Output of a DFT surrogate (not first-principles results)

When the (102) surface of AgAlTe2 in I-42d is calculated with ML-DFT (r2SCAN), the ionization potential is 5.49 eV.
When the (10-10) surface plane of trigonal Rb2SeS in P-3m1, #164 is calculated with ML-r2SCAN+rVV10, the ionization potential is 2.95 eV.
We ran ML-DFT (r2SCAN) on the (201) surface of AgAlS2 in P-4m2 and found that its ionization potential is 6.07 eV.
When the (010) surface plane of monoclinic Pb2Ga2Zn3SiN8 in Pc, #7 is calculated with ML-DFT (r2SCAN), the ionization potential is 5.27 eV.
When the (401) surface plane of monoclinic Sn2TiCd2O8 in C2/m, #12 is calculated with ML-DFT (r2SCAN), the ionization potential is 6.83 eV.
We ran ML-DFT (r2SCAN) on the (11-1) surface of Sr2MnO2(O2) in C2/m and found that its ionization potential is 3.63 eV.
When the (100) surface plane of orthorhombic Th2Cs2Se5 in Cmce, #64 is calculated with ML-DFT (r2SCAN), the ionization potential is 2.54 eV.
We ran ML-r2SCAN+rVV10 on the (110) surface plane of orthorhombic CdB4O7 in Pmn21, #31 and found that its ionization potential is 6.97 eV.
When the (100) surface plane of tetragonal Lu2O7Zr2 in P42/m, #84 is calculated with ML-r2SCAN+rVV10, the ionization potential is 6.01 eV.
We ran ML-r2SCAN+rVV10 on the (021) surface plane of orthorhombic Sr4O2F6 in Cmmm, #65 and found that its ionization potential is 4.76 eV.
When the (001) surface plane of tetragonal Al2PdSn2Si3S12 in I4/mcm, #140 is calculated with ML-DFT (r2SCAN), the ionization potential is 5.82 eV.
We ran ML-DFT (r2SCAN) on the (01-13) surface of Na8Ba3SrMg4(PO4)8 in P-3 and found that its ionization potential is 5.57 eV.
We ran ML-DFT (r2SCAN) on the (31-1) surface plane of monoclinic Dy2C3O10 in C2/c, #15 (remark: 4f levels left out) and found that its ionization potential is 7.23 eV.
We ran ML-DFT (r2SCAN) on the (210) surface of ThC4O8 in Pnma and found that its ionization potential is 7.17 eV.
We ran ML-DFT (r2SCAN) on the (11-1) surface plane of monoclinic Ir2Si2O7 in C2/m, #12 and found that its ionization potential is 6.02 eV.
We ran ML-DFT (r2SCAN) on the (001) surface plane of orthorhombic K4SiTe4 in Amm2, #38 and found that its ionization potential is 3.95 eV.
We ran ML-r2SCAN+U+rVV10 on the (10-10) surface plane of rhombohedral HfCuO3 in R-3c, #167 and found that its ionization potential is 6.13 eV.
We ran ML-DFT (r2SCAN) on the (31-1) surface of HfGe4Se2S8 in C2/c and found that its ionization potential is 6.12 eV.
When the (0001) surface plane of trigonal PtMnSeO6 in P-31c, #163 is calculated with ML-DFT (r2SCAN), the ionization potential is 5.80 eV.
When the (121) surface plane of orthorhombic AlGaO3 in Pnma, #62 is calculated with ML-DFT (r2SCAN), the ionization potential is 7.25 eV.
We ran ML-DFT (r2SCAN) on the (001) surface of Ba2GeO2Te2 in P21/m and found that its ionization potential is 4.18 eV.
When the (010) surface plane of orthorhombic Co2In4Te9 in Cmcm, #63 is calculated with ML-DFT (r2SCAN), the ionization potential is 4.92 eV.
We ran ML-r2SCAN+D4 on the (010) surface of AsPSe3 in Pnn2 and found that its ionization potential is 5.57 eV.
When the (100) surface plane of orthorhombic SnS in Pnma, #62 is calculated with ML-r2SCAN+rVV10, the ionization potential is 4.73 eV.
When the (110) surface plane of cubic NaBC4N4 in P-43m, #215 is calculated with ML-DFT (r2SCAN), the ionization potential is 9.19 eV.
We ran ML-DFT (r2SCAN) on the (010) surface plane of triclinic HgZnTl6C3S5 in P-1, #2 and found that its ionization potential is 4.62 eV.
We ran ML-DFT (r2SCAN) on the (0001) surface plane of rhombohedral Sn3Li4Se8 in R-3m, #166 and found that its ionization potential is 4.89 eV.
We ran ML-DFT (r2SCAN) on the (100) surface plane of orthorhombic Sc2MgS4 in Pnma, #62 and found that its ionization potential is 6.30 eV.
When the (100) surface of MnCr2Se4 in Fd-3m is calculated with ML-r2SCAN+rVV10, the ionization potential is 5.48 eV.
When the (210) surface plane of orthorhombic Lu2Cu2Se3S in Pmn21, #31 is calculated with ML-DFT (r2SCAN), the ionization potential is 4.97 eV.
We ran ML-r2SCAN+rVV10 on the (110) surface plane of orthorhombic Mo2Te3Se in Cmce, #64 and found that its ionization potential is 4.94 eV.